WGe₂ on top of GaSb (001) / ML-DFT (r2SCAN) / interface energy: 1.26 J/m²
NiAs on top of GaN (0001̄) / ML-DFT (r2SCAN) / interface energy: 1.55 J/m²
Pd3Sn on Si(001), with segregated Er / ML-DFT (r2SCAN) / interface energy: -0.31 J/m²
HfN on top of β-Ga₂O₃ (100) / ML-DFT (r2SCAN) / interface energy: -1.95 J/m²
ScIr₂ on top of InAlAs₂ (001) / ML-DFT (r2SCAN) / interface energy: 0.44 J/m²
CaBi₂ on top of Si (110) / ML-DFT (r2SCAN) / interface energy: 0.51 J/m²
Zr₂Pd on top of InAlAs₂ (001) / ML-DFT (r2SCAN) / interface energy: -0.22 J/m²
AuIn₂ on top of AlP (001) / ML-DFT (r2SCAN) / interface energy: 0.98 J/m²
Ta₂C on top of c-BN (110) / ML-DFT (r2SCAN) / interface energy: 3.88 J/m²
NbGe₂ on top of ZnO (0001̄) / ML-DFT (r2SCAN) / interface energy: 1.12 J/m²
Ir₂Si on top of CdS (0001) / ML-DFT (r2SCAN) / interface energy: 1.19 J/m²
Nb₃Au on top of O-terminated diamond (001) / ML-DFT (r2SCAN) / interface energy: -4.01 J/m²
VPt on top of Si (001), with interfacial N / ML-DFT (r2SCAN) / interface energy: 0.08 J/m²
Gd₃Si₅ on top of InP (001) / ML-DFT (r2SCAN) / interface energy: -0.12 J/m²
TiGa₃ on top of AlGaAs₂ (001) / ML-DFT (r2SCAN) / interface energy: 0.97 J/m²
ZrGe₂ on top of AlGaN₂ (101̄0) / ML-DFT (r2SCAN) / interface energy: 0.94 J/m²